Neural-network predictions for known or invented materials (not simulated directly).

Calculations on Ba in the Ru matrix (T = 400 K) with ML-r2SCAN yield a free energy of grain boundary segregation of -1.95 eV.
Calculations on In5TlSe7 in P21/m, no. 11 with ML-HSE06 yield a predicted bandgap of 0.74 eV.
With ML-HSE06, we obtain for AlGaBaSe4 in P4/nbm, no. 125 an electronic contribution to the dielectric constant of 5.06.
Calculations on Ag3SbSc2O6 in C2/m, no. 12 with ML-r2SCAN (remark: without LO-TO splitting) yield a highest phonon wavenumber at q = 0 (without LO–TO splitting) of 645 cm⁻¹.